Estimated by a model fitted to DFT

At the ML-r2SCAN+rVV10 level, Pd(111) on ThO2(110) (fluorite structure) (remark: this method failed a lab check: a work of adhesion's change between two substrates) shows a work of separation of 1.4 J/m². At the ML-r2SCAN+rVV10 level, P42/n Nb3Si(100) on C2/c BiVO4(010) (remark: this method failed a lab check: work of separation) shows a work of separation of 2.7 J/m².